Provenance: each value below was estimated by a machine-learned model emulating the named method, and none was calculated or measured. Some random noise has been added.

[surrogate r2SCAN+rVV10] The relaxed interfacial work of separation for the Cr(110)/Zr-terminated SrZrO3(101) boundary decorated with 10.4 atoms/nm² of H (remark: this method failed a lab check: a work of adhesion's change between two substrates) is 1.03 J/m2.
Our surrogate r2SCAN meta-GGA estimate of the interfacial work of separation (both surfaces relaxed, impurity retained by the one that binds it more strongly) for the Re(0001)-on-AlN(11-20) interface carrying S at 1/4 monolayer coverage (remark: not checked against measurements) is 0.36 J/m2.
Applied to Ru(0001) deposited over C at a dose of 1.3e15 cm^-2 on SrF2(110) (remark: this method failed a lab check: a work of adhesion's change between two substrates), surrogate r2SCAN+rVV10 gives the relaxed film-substrate work of separation as about 0.3 J/m2.
System: Ga(010) in contact with CoSi(001) across an interface containing 6.3e14 Zr atoms per square centimetre (remark: not checked against measurements); functional: surrogate r2SCAN meta-GGA; relaxed separation energy per unit area: 2.67 J/m2.
Estimated work of separation (relaxed separated slabs minus the joined interface, per unit area, with the impurity on its preferred side) for an overlayer of Mo(110) on tetragonal zirconia-structured HfO2(101) with H at a coverage of 1/4 ML at the buried interface (remark: not checked against measurements) (surrogate r2SCAN meta-GGA): about 1.09 J/m2.
For the impurity-modified work of separation of the Ru(0001)/C-terminated W2C(110) boundary decorated with an amount of F equivalent to 0.47 ML (remark: this method has passed no lab check, and failed one on pairs that react), surrogate r2SCAN+rVV10 yields 0.72 J/m2.
Going by surrogate r2SCAN+rVV10, the relaxed separation energy per unit area for the W(110)/MoSi2(101) junction incorporating Cl at 1/3 monolayer coverage (remark: this method has passed no lab check, and failed one on pairs that react) should be 1.5 J/m2.
Estimated work of separation (relaxed separated slabs minus the joined interface, per unit area, with the impurity on its preferred side) for the interface between Cr(110) and TiB(210) containing F at a coverage of 0.17 ML (remark: this method has passed no lab check, and failed one on pairs that react) (surrogate r2SCAN+rVV10): about 3.2 J/m2.
Surrogate r2SCAN meta-GGA | Ta2C(0001) coated with Li(110), with Cl impurities at 6.5e14 cm⁻² at the boundary (remark: not checked against measurements) | relaxed work of separation (impurity left on the energetically preferred surface) | 0.5 J/m2
We report the surrogate r2SCAN meta-GGA relaxed film-substrate work of separation for a film of Cu(001) on TiSi-terminated Ti5Si3(0001) with 12.5 atoms of H per square nanometre at the interface (remark: not checked against measurements) as about 1.72 J/m2.
[surrogate r2SCAN meta-GGA] The interfacial work of separation for Rh(001) deposited over 3.9e14 Al atoms per square centimetre on CaF2(111) (remark: not checked against measurements) is 0.51 J/m2.
Modelling a film of AgMg(110) on LaScO3(100) with B impurities at 5.5e14 cm⁻² at the interface (remark: not checked against measurements) with surrogate r2SCAN meta-GGA, one finds that the separation energy per unit area (after relaxation, impurity kept on the side that minimizes the energy) is about 1.5 J/m2.
Turning to Sn(100) on MoO2(010) with P at a dose of 7.4e14 cm^-2 trapped beneath the film (remark: not checked against measurements), the surrogate r2SCAN meta-GGA work of separation (relaxed separated slabs minus the joined interface, per unit area, with the impurity on its preferred side) amounts to 0.03 J/m2.
